Ca₁₂Cu₆Al intermetallic (P3̄m1)
functional: ML-r2SCAN
intraband plasma frequency: 2.36 eV

TaMo4Si (P42/mmc)
functional: ML-r2SCAN
bulk modulus K: 252 GPa